{"formula": "DyHfB2", "sg": "R-3m", "case": "neutral missing B atom, B-rich", "xc": "ML-r2SCAN meta-GGA", "defect formation energy [eV]": 2.16}
{"formula": "CsCuHfS3", "sg": "Cmcm", "case": "neutral Cs vacancy, Cs-rich", "xc": "ML-r2SCAN meta-GGA", "defect formation energy [eV]": 2.90}
{"formula": "Ga2ScN3", "sg": "I-4m2", "case": "neutral missing N atom, N-rich", "xc": "ML-r²SCAN+rVV10", "defect formation energy [eV]": 3.21}
{"formula": "In6Si9Ag2Mo15", "sg": "P-3m1", "case": "neutral missing Si atom, Si-rich", "xc": "ML-r2SCAN meta-GGA", "defect formation energy [eV]": 2.65}
{"formula": "CaZn3", "sg": "P63/mmc", "case": "neutral Zn vacancy, Zn-rich", "xc": "ML-r2SCAN meta-GGA", "defect formation energy [eV]": 0.67}
{"formula": "YMo6S8", "sg": "R-3", "case": "neutral missing S atom, S-rich", "xc": "ML-r2SCAN meta-GGA", "defect formation energy [eV]": 3.24}
{"formula": "AuTaS3", "sg": "Pnma", "case": "neutral Ta vacancy, Ta-rich", "xc": "ML-r²SCAN+rVV10", "defect formation energy [eV]": 5.63}
{"formula": "CoTi39N40", "sg": "Cm", "case": "neutral missing N atom, N-rich", "xc": "ML-r2SCAN meta-GGA", "defect formation energy [eV]": 0.98}
{"formula": "Zr3Ge5PbSe4O3", "sg": "P2", "case": "neutral missing O atom, O-rich", "xc": "ML-r²SCAN+rVV10", "defect formation energy [eV]": 5.95}
{"formula": "Ga2HgSe", "sg": "P-6m2", "case": "neutral missing Se atom, Se-rich", "xc": "ML-r²SCAN+rVV10", "defect formation energy [eV]": 2.59}
{"formula": "HfPt6Pb", "sg": "P4/mmm", "case": "neutral missing Hf atom, Hf-rich", "xc": "ML-DFT (PBEsol)", "defect formation energy [eV]": 4.94}
{"formula": "Ba2ZnSi2OS6", "sg": "P-421m", "case": "neutral missing O atom, O-rich", "xc": "ML-r2SCAN meta-GGA", "defect formation energy [eV]": 4.91}